Properties predicted by machine learning for possibly hypothetical materials.

ML-r2SCAN run on As4YIn5 [#123] finished: elastic constant C33 = 113 GPa
ML-r2SCAN run on SrSi6Ir4 [#164] finished: elastic constant C33 = 305 GPa